crystal & symmetry & system & functional & remark & result \\
\hline
rhombohedral GeSi$_{3}$ & R3m & (11$\bar{2}$6) facet & ML-r²SCAN+rVV10 & - & γ$_{surf}$ 1.63 J m⁻² \\
KGaAl2ZnP4 & P3m1, #156 & - & ML-r²SCAN+rVV10 & - & isotopically pure average lattice thermal conductivity at 300 K (r2SCAN, BTE) 10.7 W/m·K \\
Sr2BiTe3Ir6 & I4/mmm & - & ML-r²SCAN+rVV10 & - & estimated energy band gap 0.00 eV \\
monoclinic Ag$_{3}$Pr$_{2}$S$_{3}$SmTe$_{3}$ & P2$_{1}$/c & - & ML-r2SCAN & without LO-TO splitting & highest phonon wavenumber at q = 0 (without LO–TO splitting) 275 cm-1 \\
triclinic Ag$_{2}$SSe$_{3}$SnSr & P1 & - & ML-r²SCAN+rVV10 & - & hole effective mass m$_{p}$* 0.37 m0 \\
Sn2Cu2S3 & C2/m & - & ML-r²SCAN+rVV10 & - & conduction-band effective mass 0.35 m0 \\
hexagonal Fe$_{6}$Ge$_{6}$Zr & P6/mmm & (0001) facet & ML-r2SCAN & - & WF 5.04 eV \\
orthorhombic Sr$_{2}$Zn$_{3}$ & Cmce & (021) facet & ML-r2SCAN & - & γ$_{surf}$ 0.59 J m⁻² \\
amorphous Sb75Al18Ti7 oxide & - & - & an ML model of a learned potential & - & density (d) 4.22 g/cm³ \\
glassy Hf$_{0.51}$La$_{0.37}$Zr$_{0.12}$O$_{1.815}$ & - & - & ML-r²SCAN+rVV10 & a learned potential made the glass & energy of formation ΔE$_{f}$ -3.76 eV per atom \\
bilayer PI3 & - & - & ML-r²SCAN+rVV10 & this method failed a lab check & interlayer separation energy 0.202 J m⁻² \\
NiTe$_{2}$/h-BN monolayer contact & - & - & ML-r²SCAN+rVV10 with HSE06 band edges & this method failed a lab check & n-type SBH 3.41 eV \\
RuAl(110)/YAlO$_{3}$(010) interface & - & - & ML-r²SCAN+rVV10 with HSE06 band edges & - & n-type SBH 3.89 eV \\
monoclinic Mg$_{4}$O$_{5}$Pt & P2$_{1}$/m & - & ML-r²SCAN+U & - & bulk modulus K 163 GPa \\
P63/mmc AuSn(10-11) on Fd-3m Ge(110), fit 3 & - & - & ML-r²SCAN+rVV10 & this method failed a lab check & work of interfacial separation 1.61 J m⁻² \\
tetragonal BaFe$_{2}$S$_{3}$Se & P4/mmm & - & ML-r²SCAN+rVV10 & - & bulk modulus K 36.8 GPa \\
Rb3Ba3Ga2O2 & P4/mmm & - & ML-r2SCAN & - & bulk modulus K 18.6 GPa \\
largely disordered Tl$_{3}$Hf in contact with a-HfSiO$_{4}$, interfacial oxygen 2 nm⁻² & - & - & ML-r2SCAN & a learned potential made the glass; this method failed a lab check & effective workfunction Φ$_{eff}$ 4.15 eV \\
amorphous Na40B33Si16Ge11 oxide & - & - & ML-r²SCAN with HSE06's shift & a learned potential made the glass; this method failed a lab check & estimated band gap energy by the Tauc method 5.48 eV \\
I4/mcm W$_{5}$Si$_{3}$(100) on R$\bar{3}$m YOF(0001) & - & - & ML-r²SCAN+rVV10 & this method failed a lab check & work of interfacial separation 0.63 J m⁻² \\
tetragonal MgSe$_{2}$Zn & I$\bar{4}$2d & - & ML-r2SCAN & - & conduction-band effective mass 0.180 m0 \\
tetragonal C$_{10}$H$_{8}$MgBr$_{2}$O$_{4}$S & P$\bar{4}$2$_{1}$m & - & ML-r²SCAN+rVV10 & - & conduction-band effective mass 5.3 m0 \\
Rb2HfIBr5 & I4mm & - & ML-r²SCAN+rVV10 & - & conduction-band effective mass 1.45 m0 \\
SiPO3Br3 & P-1 & (001) surface & ML-r2SCAN & - & ionization potential (IP) 7.29 eV \\